Surrogate-model predictions

orthorhombic YGe₃ (010)/orthorhombic LaLuO₃ (100) interface | estimated r²SCAN+rVV10 (remark: this method failed a lab check: work of separation) | work of separation: 1.56 J/m²
I4/mmm In(001) on I4/mcm Fe2B(211) | estimated r²SCAN+rVV10 | work of separation: 2.16 J/m²
cubic BaSnO₃ (110)/t-HfO₂ (100) interface | estimated r²SCAN+rVV10 | work of separation: 2.04 J/m²
hexagonal Tc (10-11)/orthorhombic CuSe₂ (010) interface | estimated r²SCAN+rVV10 | work of separation: 3.08 J/m²
P6/mmm YGa2(10-11) on F-43m AlAs(110) | estimated r²SCAN+rVV10 (remark: this method failed a lab check: work of separation) | work of separation: 1.47 J/m²
hexagonal MoC (10-10)/cubic Si (111) interface | estimated r²SCAN+rVV10 (remark: this method failed a lab check: work of separation) | work of separation: 3.21 J/m²
I4/mcm W5Si3(110) on Cmcm InI(010) | estimated r²SCAN+rVV10 (remark: this method failed a lab check: work of separation) | work of separation: 1.18 J/m²
Pmmn TaNi3(100) on Pm-3m HoHg(111) | estimated r²SCAN+rVV10 | work of separation: 3.19 J/m²